ML-HSE06 with spin–orbit coupling gives the AlP/In0.1875Ga0.8125As0.3125P0.375Sb0.3125 heterojunction on GaAs(001) (remark: this method failed a lab check) an electron barrier from the first layer into the second of 0.47 eV.

ML-r2SCAN predicts that a (001)-oriented Y3SbO3 surface in C2/m (from the bulk band edges) has an ionization energy of 2.38 eV.

ML-r²SCAN and r²SCAN+rVV10 predicts that Rb2MgNp2S6 in P41212 has an electronic permittivity of 5.21.

ML-HSE06 predicts that RaAsTe2O7 in Ama2 has an electronic permittivity of 3.89.

ML-r2SCAN predicts that a (10-14)-oriented Ba3IrRu4O14 surface in R-3m has a surface energy of 1.01 J/m².

ML-r²SCAN with HSE06 band edges gives Zr on the Ti site in ordered Zr0.5Ti0.5O2 in Pa-3 (at the chemical potential limit most favorable to the defect) (remark: further charges may be stable) a formation energy with Fermi level in mid gap of 0.52 eV.

ML-r2SCAN gives Mg3Sn3O8 in P4332 a formation energy of -2.16 eV per atom.

ML-r²SCAN and r²SCAN+rVV10 predicts that Dy2ZnS4 in Fd-3m has a static dielectric constant of 14.3.

ML-HSE06 gives a (0001)-oriented MgOsO3 surface in R-3 (from the bulk band edges) an ionization energy of 4.74 eV.

ML-PBEsol with spin–orbit coupling gives Cu6Sn5B2 in P-62m a phonon-limited resistivity at 300 K of 14.9 μΩ cm.

ML-r2SCAN gives Ni2AgZn9 in Imma a plasma frequency of 5.70 eV.

ML-r2SCAN gives a neutral Pt vacancy in NiPt4Zn3 in I4/mmm (Pt-rich) a formation energy of 1.47 eV.

ML-r2SCAN gives Mn2CoSi3 in P63/mcm a bulk modulus of 188 GPa.

ML-HSE06 gives the (111) surface of lithium hydrogen sulfate (LiHSO4) in P21/c (from the bulk band edges) an ionization energy of 9.05 eV.

ML-r²SCAN+rVV10 predicts that the (31-1) surface of CsF3·H2O in Cm has a surface energy of 0.23 J/m².

an ML model of a dielectric-dependent hybrid with spin–orbit coupling predicts that the Ba0.5Pb0.5SnO3/BiScO3 heterojunction on Ba0.5Sr0.5HfO3(001) (remark: this method failed a lab check) has an electron barrier from the first layer into the second of 1.15 eV.